Ba2H2Te (space group P-3m1)
functional: ML-r2SCAN+rVV10
predicted energy gap: 2.08 eV

CaTi2O5 (space group I-4m2)
functional: ML-DFT-r2SCAN
effective mass of electrons: 0.86 mₑ

amorphous indium lanthanum tungsten zinc oxide (In0.5La0.19W0.17Zn0.14O1.685)
functional: ML-r2SCAN+rVV10
remark: a learned potential made the glass
elastic modulus (E): 86 GPa

4H-SiC(000-1) contacted by RhSi
functional: ML-r2SCAN with HSE06 band edges
remark: this method failed a lab check
n-type Schottky barrier: 1.47 eV

Sb2As2Se6 (space group P21/c)
functional: ML-r2SCAN+rVV10
isotopically pure average lattice thermal conductivity at room temperature (r2SCAN, BTE): 1.17 W/(m·K)

Fe6CuNi3 (space group C2/m)
functional: ML-DFT-r2SCAN
predicted energy gap: 0.00 eV

amorphous SiO2/HfO2 with an oxide layer of 75% C and 25% Ca
functional: ML-DFT-r2SCAN
remark: a learned potential made the glass; this method failed a lab check; the HfO2 is largely crystalline
Vt shift: -0.742 V

ordered SrZr0.5Ti0.5O3 (space group I41/acd), substitutional N impurity at the O site (N_{O})
functional: ML-DD-RSH-CAM
remark: further charges may be stable
acceptor ionization energy (0/1−): 2.53 eV

YMg3As3 (space group R-3)
functional: ML-DFT-r2SCAN
K0: 58 GPa

Pr2Si2S7 (space group P21/c)
functional: ML-DFT-PBEsol
K0: 50.8 GPa

Zr2Zn2Sn (space group Cmmm), (1 1 1) surface plane
functional: ML-DFT-r2SCAN
work function φ: 4.17 eV

amorphous Si72B24Ni4 oxide
functional: ML-r2SCAN+rVV10
remark: a learned potential made the glass
energy of formation from the elements: -2.87 eV/atom

AgZnNiF6 (space group C2/c)
functional: ML-r2SCAN+U
remark: without LO-TO splitting
highest phonon wavenumber at q = 0 (without LO–TO splitting): 471 1/cm

stack with a mixed oxide of germanium (50%) and scandium (50%) between amorphous SiO2 and amorphous HfO2
functional: ML-DFT-r2SCAN
remark: a learned potential made the glass; this method failed a lab check; the HfO2 is largely crystalline
Vt shift: -0.090 V

Zr5Ru6Ga (space group Immm), (1 1 0) surface plane
functional: ML-DFT-r2SCAN
work function φ: 3.86 eV

PdAl2O(OH)6 (space group P42/n)
functional: ML-DFT-r2SCAN
formation energy: -1.65 eV/atom